Estimates for ideal, clean interfaces

formula & theory & remark & work of separation [J/m²] \\
\hline
Hf$_{2}$S(10-12) covered by PtSn(10-10) & estimated r²SCAN+rVV10 & - & 2.82 \\
Si$_{2}$N$_{2}$O(110) covered by Cr$_{2}$O$_{3}$(01-12) & estimated r²SCAN+rVV10 & - & 3.14 \\
LiBr(100) covered by Ba$_{2}$Nb$_{5}$O$_{9}$(001) & estimated r²SCAN+rVV10 & this method failed a lab check: work of separation & 0.69 \\
TmNiSb(100) covered by BeO$_{2}$H$_{2}$(001) & estimated r²SCAN+rVV10 & - & 1.07 \\